{"compound": "R-3m RbLaS2(10-11) on F-43m HoNiSb(110)", "method": "ML-r²SCAN+rVV10", "remark": "this method failed a lab check", "work of separation [J/m²]": 0.87}
{"compound": "Rb2ZnSbH", "space_group": "P21/m", "method": "ML-r²SCAN+rVV10", "mean electron mass [m_e]": 0.60}
{"compound": "La2UAg2MoS9", "space_group": "P4/mmm", "method": "ML-r²SCAN+rVV10", "remark": "without LO-TO splitting", "top optical phonon [cm-1]": 388}
{"compound": "YAlO2Se", "space_group": "Cmc21", "system": "Se vacancy", "method": "ML-DD-RSH-CAM", "remark": "further charges may be stable", "transition level above valence band (+1/0) [eV]": 2.98}
{"compound": "HfSi2/ZnSe(001) contact", "method": "ML-r²SCAN with HSE06 band edges", "remark": "this method failed a lab check", "electron barrier [eV]": 0.93}
{"compound": "EuPd2P2", "space_group": "I4/mmm", "method": "ML-PBEsol", "phonon-limited resistivity at 300 K [μΩ cm]": 22.8}
{"compound": "(1 1 1)-oriented BiSbO4 surface", "space_group": "P21/m", "method": "ML-r²SCAN+D4", "surface energy [J/m2]": 0.93}
{"compound": "In0.75Al0.25As/ZnTe on GaAs(001)", "method": "ML-HSE06 + SOC", "remark": "this method failed a lab check", "electron barrier from the first layer into the second [eV]": 0.87}
{"compound": "Sr4MgSi2N6", "space_group": "Fddd", "system": "Al_Si", "method": "ML-HSE06", "remark": "further charges may be stable", "transition level above valence band (0/-1) [eV]": 0.52}
{"compound": "MgAg/Ga2AsSb(001) contact", "method": "ML-r²SCAN", "interface energy [J/m²]": 0.39}
{"compound": "Mn2Ir3In2", "space_group": "I4/mmm", "method": "ML-r²SCAN", "shear modulus [GPa]": 73}
{"compound": "Li4TbSe5S4", "space_group": "R3", "method": "ML-r²SCAN", "remark": "4f levels left out", "estimated band gap [eV]": 0.06}